Surrogate-model predictions

{"compound": "C2/m Ni3Sn4(001) on Pm-3m NbIr3(100)", "method": "ML-r2SCAN+rVV10", "work of separation (WoS) [J m⁻²]": 3.9}
{"compound": "InTe(110) deposited on ZnGeO₃(0001)", "method": "ML-r2SCAN+rVV10", "remark": "this method failed a lab check: work of separation", "work of separation (WoS) [J m⁻²]": 0.68}
{"compound": "ZrPtGe(001) deposited on CeO₂(111)", "method": "ML-r2SCAN+rVV10", "remark": "this method failed a lab check: work of separation", "work of separation (WoS) [J m⁻²]": 2.15}
{"compound": "TaN(112̄0) [P6̄2m] deposited on FeAl₃Si₂(001)", "method": "ML-r2SCAN+rVV10", "work of separation (WoS) [J m⁻²]": 2.82}
{"compound": "Pt3Sn(111) on WC-ended W2C(110) (ζ-Fe2N structure)", "method": "ML-r2SCAN+rVV10", "remark": "this method has passed no lab check, and failed one on pairs that react", "interfacial cleavage energy [J m⁻²]": 3.73}
{"compound": "SrMg(111) deposited on W₂C(101)", "method": "ML-r2SCAN+rVV10", "work of separation (WoS) [J m⁻²]": 2.89}
{"compound": "Ta(100) deposited on LuN(100)", "method": "ML-r2SCAN+rVV10", "remark": "this method failed a lab check: work of separation", "work of separation (WoS) [J m⁻²]": 4.08}
{"compound": "δ-NbN(100) deposited on Cu₃VSe₄(110)", "method": "ML-r2SCAN+rVV10", "remark": "this method failed a lab check: work of separation", "work of separation (WoS) [J m⁻²]": 0.97}
{"compound": "TaO₂(100) deposited on CaSnF₆(011̄2)", "method": "ML-r2SCAN+rVV10", "remark": "this method failed a lab check: work of separation", "work of separation (WoS) [J m⁻²]": 1.25}
{"compound": "Fe₃Si(100) deposited on BaSnO₃(100)", "method": "ML-r2SCAN+rVV10", "remark": "this method failed a lab check: work of separation", "work of separation (WoS) [J m⁻²]": 3.17}
{"compound": "Mo₂GaC(0001) deposited on Ti₆O(101̄0)", "method": "ML-r2SCAN+rVV10", "work of separation (WoS) [J m⁻²]": 4.7}
{"compound": "IrP₃(100) deposited on BaCu₂O₂(001)", "method": "ML-r2SCAN+rVV10", "work of separation (WoS) [J m⁻²]": 1.71}
{"compound": "CuAu(101) coating on TaN-terminated Ta₂N(112̄1) (ε-Fe2N type)", "method": "ML-r2SCAN+rVV10", "remark": "this method has passed no lab check, and failed one on pairs that react", "interfacial cleavage energy [J m⁻²]": 3.14}
{"compound": "Al(001) on B-ended YB2(0001) (aluminium diboride structure)", "method": "ML-r2SCAN+rVV10", "remark": "this method has passed no lab check, and failed one on pairs that react", "interfacial cleavage energy [J m⁻²]": 4.02}
{"compound": "Au(111) on Nb2O5(100) (B-type pentoxide structure)", "method": "ML-r2SCAN+rVV10", "remark": "this method failed a lab check: a work of adhesion's change between two substrates", "interfacial cleavage energy [J m⁻²]": 0.62}
{"compound": "PtIn₂(110) deposited on Fe(110)", "method": "ML-r2SCAN+rVV10", "work of separation (WoS) [J m⁻²]": 2.95}
{"compound": "P63mc MoN(10-10) on Fm-3m Pb(100)", "method": "ML-r2SCAN+rVV10", "work of separation (WoS) [J m⁻²]": 1.24}
{"compound": "ZrPtGe(100) deposited on TiGa₃(001)", "method": "ML-r2SCAN+rVV10", "work of separation (WoS) [J m⁻²]": 3.16}
{"compound": "SrPd₂(100) deposited on ZrMo₂(100)", "method": "ML-r2SCAN+rVV10", "work of separation (WoS) [J m⁻²]": 3.97}
{"compound": "ScB₂(101̄1) deposited on GaSb(111)A", "method": "ML-r2SCAN+rVV10", "remark": "this method failed a lab check: work of separation", "work of separation (WoS) [J m⁻²]": 1.72}
{"compound": "Re(101̄0) deposited on monoclinic Al₂O₃(100)", "method": "ML-r2SCAN+rVV10", "remark": "this method failed a lab check: work of separation", "work of separation (WoS) [J m⁻²]": 1.18}
{"compound": "Cmcm ZrTe5(010) on Cmcm Y3Ge4(001)", "method": "ML-r2SCAN+rVV10", "work of separation (WoS) [J m⁻²]": 0.96}
{"compound": "VNi₃(101) deposited on Ta(110)", "method": "ML-r2SCAN+rVV10", "work of separation (WoS) [J m⁻²]": 5.17}
{"compound": "MnAs(101̄0) deposited on Mo₂B(001)", "method": "ML-r2SCAN+rVV10", "work of separation (WoS) [J m⁻²]": 3.23}
{"compound": "I4/mmm TiGa3(112) on Pm-3m MgPd(110)", "method": "ML-r2SCAN+rVV10", "work of separation (WoS) [J m⁻²]": 2.45}
{"compound": "Au(001) coating on HfC(110) (rock salt type)", "method": "ML-r2SCAN+rVV10", "remark": "this method has passed no lab check, and failed one on pairs that react", "interfacial cleavage energy [J m⁻²]": 3.14}
{"compound": "C2/m Ta2Te3(20-1) on Fm-3m MgS(100)", "method": "ML-r2SCAN+rVV10", "remark": "this method failed a lab check: work of separation", "work of separation (WoS) [J m⁻²]": 0.27}
{"compound": "NbP(001) deposited on LaRh₂(100)", "method": "ML-r2SCAN+rVV10", "work of separation (WoS) [J m⁻²]": 3.61}
{"compound": "SnF₄(001) deposited on ZnSe(100)", "method": "ML-r2SCAN+rVV10", "work of separation (WoS) [J m⁻²]": 0.52}
{"compound": "P6422 TaSi2(0001) on P63/mmc PtSn(10-10)", "method": "ML-r2SCAN+rVV10", "work of separation (WoS) [J m⁻²]": 1.95}
{"compound": "LaRh(010) deposited on SrGa₄(112)", "method": "ML-r2SCAN+rVV10", "work of separation (WoS) [J m⁻²]": 1.5}
{"compound": "Pmmn Cu3Al(001) on Fm-3m ZrN(100)", "method": "ML-r2SCAN+rVV10", "work of separation (WoS) [J m⁻²]": 2.11}